Estimated by a model fitted to DFT

| Crystal | Method | Remark | Result |
|---|---|---|---|
| V2AlC(10-10) on top of PbSe(100) | ML-predicted r²SCAN+rVV10 | this method failed a lab check: work of separation | ideal work of separation (W_sep) 1 J m⁻² |
| Pm-3m PdCu3(100) on Im-3m K(100) | ML-predicted r²SCAN+rVV10 | - | ideal work of separation (W_sep) 1.3 J m⁻² |
| Zn(0001) on top of orthorhombic BaTiO3(010) | ML-predicted r²SCAN+rVV10 | this method failed a lab check: work of separation | ideal work of separation (W_sep) 0.7 J m⁻² |
| K(111) on top of YI3(0001) | ML-predicted r²SCAN+rVV10 | this method failed a lab check: work of separation | ideal work of separation (W_sep) 0.3 J m⁻² |
| Re(10-11) on top of V2MoO8(010) | ML-predicted r²SCAN+rVV10 | this method failed a lab check: work of separation | ideal work of separation (W_sep) 3.5 J m⁻² |
| V(100) on top of Be(10-11) | ML-predicted r²SCAN+rVV10 | - | ideal work of separation (W_sep) 3.5 J m⁻² |
| LuPd(111) on top of Sm(0001) | ML-predicted r²SCAN+rVV10 | - | ideal work of separation (W_sep) 2.3 J m⁻² |
| Fe3O4(111) on top of Pt2B(0001) | ML-predicted r²SCAN+rVV10 | - | ideal work of separation (W_sep) 3.2 J m⁻² |
| MoGe2(001) on top of MoSi2(101) | ML-predicted r²SCAN+rVV10 | - | ideal work of separation (W_sep) 3.3 J m⁻² |
| I41md TaP(101) on Fm-3m GeTe(110) | ML-predicted r²SCAN+rVV10 | this method failed a lab check: work of separation | ideal work of separation (W_sep) 1.6 J m⁻² |
| K2Te(111) on top of IrF3(0001) | ML-predicted r²SCAN+rVV10 | - | ideal work of separation (W_sep) 1.1 J m⁻² |
| ErMg(110) on top of CaZnF4(001) | ML-predicted r²SCAN+rVV10 | this method failed a lab check: work of separation | ideal work of separation (W_sep) 2.4 J m⁻² |
| Fm-3m Co2MnGe(100) on P42/mnm IrO2(110) | ML-predicted r²SCAN+rVV10 | - | ideal work of separation (W_sep) 3.5 J m⁻² |
| Ti-terminated Ti5Si3(0001) covered by Zn(0001) | ML-predicted r²SCAN+rVV10 | this method has passed no lab check, and failed one on pairs that react | separation work 3 J m⁻² |
| PtSn(10-10) on top of Pd(111) | ML-predicted r²SCAN+rVV10 | - | ideal work of separation (W_sep) 2.9 J m⁻² |
| LaH2(111) on top of V3Ge(100) | ML-predicted r²SCAN+rVV10 | - | ideal work of separation (W_sep) 2.2 J m⁻² |
| GaP(111)B on top of CuPN2(100) | ML-predicted r²SCAN+rVV10 | - | ideal work of separation (W_sep) 2 J m⁻² |
| NiAs(10-10) on top of PdSe2(001) | ML-predicted r²SCAN+rVV10 | this method failed a lab check: work of separation | ideal work of separation (W_sep) 0.5 J m⁻² |
| MgCu2(110) on top of Mo3B2(110) | ML-predicted r²SCAN+rVV10 | - | ideal work of separation (W_sep) 3.9 J m⁻² |
| P63/mmc Ta2GaC(0001) on P63/mcm Hf5Ge3(0001) | ML-predicted r²SCAN+rVV10 | - | ideal work of separation (W_sep) 4.4 J m⁻² |
| Ca2GeO4(100) on top of Ba2HfS4(110) | ML-predicted r²SCAN+rVV10 | - | ideal work of separation (W_sep) 0.6 J m⁻² |
| Pm-3m LuMg(100) on I4/m Ti4O5(101) | ML-predicted r²SCAN+rVV10 | - | ideal work of separation (W_sep) 2.9 J m⁻² |
| Ir(110) on top of Bi2O2Se(103) | ML-predicted r²SCAN+rVV10 | this method failed a lab check: work of separation | ideal work of separation (W_sep) 2.3 J m⁻² |
| Ag3Sn(021) on top of BaAg2(112) | ML-predicted r²SCAN+rVV10 | - | ideal work of separation (W_sep) 1.5 J m⁻² |